Machine-learning estimates, not calculations

According to ML-predicted hybrid DFT (HSE06), a pair made of interstitial potassium and interstitial cobalt (K_i–Co_i) in monoclinic HfO2 (remark: shallow levels aren't counted) has a (+/2+) thermodynamic transition level below the conduction band edge of 1.79 eV.